Approximate values from a learned model

Crystal	Theory	Remark	per-atom formation energy [eV/atom]
amorphous Al78Mg17Nb5 oxide	ML-r2SCAN+rVV10	a learned potential made the glass	-3.16
non-crystalline tantalum strontium bismuth oxide (Ta0.62Sr0.21Bi0.17O2.015)	ML-r2SCAN+rVV10	a learned potential made the glass	-2.90
non-crystalline titanium yttrium hafnium silicon oxide (Ti0.48Y0.24Hf0.15Si0.13O1.88)	ML-r2SCAN+rVV10	a learned potential made the glass	-3.49
non-crystalline HfLaON (29.3 at.% Hf, 10.8 at.% La, 29.9 at.% O and 29.9 at.% N)	ML-r2SCAN+rVV10	a learned potential made the glass	-2.70
amorphous Si48Hf43Mg9 oxide	ML-r2SCAN+rVV10	a learned potential made the glass	-3.27
non-crystalline aluminum silicon yttrium oxide (Al0.69Si0.2Y0.11O1.6)	ML-r2SCAN+rVV10	a learned potential made the glass	-3.24
non-crystalline Se-Ge-As-Bi (25 at.% Ge, 15 at.% As and 8 at.% Bi, balance Se)	ML-r2SCAN+rVV10	a learned potential made the glass	-0.14
non-crystalline niobium magnesium oxide (Nb0.84Mg0.16O2.26)	ML-r2SCAN+rVV10	a learned potential made the glass	-2.87
non-crystalline lead silicon oxide (Pb0.71Si0.29O1.29)	ML-r2SCAN+rVV10	a learned potential made the glass	-1.92
amorphous Ta85Al7Hf8 oxide	ML-r2SCAN+rVV10	a learned potential made the glass	-3.08
non-crystalline niobium indium aluminum oxide (Nb0.43In0.41Al0.16O1.93)	ML-r2SCAN+rVV10	a learned potential made the glass	-2.55
amorphous Sb48As28Sr13S11	ML-r2SCAN+rVV10	a learned potential made the glass	-0.27
non-crystalline S-Ge-As (40 at.% Ge and 16 at.% As, balance S)	ML-r2SCAN+rVV10	a learned potential made the glass	-0.13
amorphous Si86La10Fe4 oxynitride with 48% N	ML-r2SCAN+rVV10	a learned potential made the glass	-2.04
a-Zr-B-Sc (31 at.% B and 7 at.% Sc, balance Zr)	ML-r²SCAN	a learned potential made the glass	-0.21
non-crystalline zirconium lanthanum oxide (Zr0.96La0.04O1.98)	ML-r2SCAN+rVV10	a learned potential made the glass	-3.67
non-crystalline Se-In-Te (22 at.% In and 7 at.% Te, balance Se)	ML-r2SCAN+rVV10	a learned potential made the glass	-0.25
non-crystalline ITZO (In:Zn:Sn = 49:41:10)	ML-r2SCAN+rVV10	a learned potential made the glass	-1.69
non-crystalline P-B-Ca (8 at.% B and 8 at.% Ca, balance P)	ML-r²SCAN	a learned potential made the glass	-0.21
non-crystalline aluminum hafnium boron scandium oxide (Al0.43Hf0.38B0.15Sc0.04O1.69)	ML-r2SCAN+rVV10	a learned potential made the glass	-3.36
a-Fe-B-Ta (39 at.% B and 16 at.% Ta, balance Fe)	ML-r²SCAN	a learned potential made the glass	-0.10
amorphous Ge72N28 oxide	ML-r2SCAN+rVV10	a learned potential made the glass	-1.62
amorphous C59Nb41 oxide	ML-r2SCAN+rVV10	a learned potential made the glass	-2.42
non-crystalline Se-Si-Ge (28 at.% Si and 28 at.% Ge, balance Se)	ML-r2SCAN+rVV10	a learned potential made the glass	-0.14
non-crystalline YSiON (39 at.% Y, 5.3 at.% Si, 29 at.% O and 26.7 at.% N)	ML-r2SCAN+rVV10	a learned potential made the glass	-2.69
non-crystalline tantalum strontium oxide (Ta0.9Sr0.1O2.35)	ML-r2SCAN+rVV10	a learned potential made the glass	-3.08
amorphous Sn53Ga32Ni15 oxide	ML-r2SCAN+rVV10	a learned potential made the glass	-1.81
non-crystalline Co-B (43 at.% B, balance Co)	ML-r²SCAN	a learned potential made the glass	-0.04
amorphous Ge16Se58Te26	ML-r2SCAN+rVV10	a learned potential made the glass	-0.05
a-Ni-B-Si (7 at.% B and 4 at.% Si, balance Ni)	ML-r²SCAN	a learned potential made the glass	0.02
non-crystalline B-Y-Al-O (cation ratio B:Y:Al = 57:27:16)	ML-r2SCAN+rVV10	a learned potential made the glass	-3.05
amorphous B54Fe24Si22 oxide	ML-r2SCAN+rVV10	a learned potential made the glass	-2.56